At the ML-r²SCAN with HSE06 band edges level, a Mg_Cu center in orthorhombic Cu2CdGeS4 (copper cadmium germanium sulfide) (Pmn21) (optimal growth conditions for forming the defect) (remark: further charges may be stable) shows a formation energy with Fermi level in mid gap of 0.63 eV.
At the ML-r²SCAN on a learned potential's paths level, W_i diffusion in tetragonal W3Mg2 (I4/mmm) (path: the easiest) shows a migration barrier of 0.59 eV.
According to ML-r²SCAN, trigonal NaLi5Zn3Se3S3 (P31m) (for T = 300 K) has an isotopically pure lattice thermal conductivity of 4.3 W/(m K).
According to ML-r²SCAN, Sc12Cu5Bi (Immm) has an estimated band gap of 0.00 eV.